# Approximate values from a learned model for real and hypothetical materials (not calculations)

Task: estimate the ML-r2SCAN result for a neutral Cu monovacancy in PdCu (Cmcm) (Cu-rich regime).
Answer: formation energy 1.30 eV

Task: estimate the ML-r2SCAN result for the (10-11) surface of ThPdCo4 (P-6m2).
Answer: surface energy 1.87 J/m2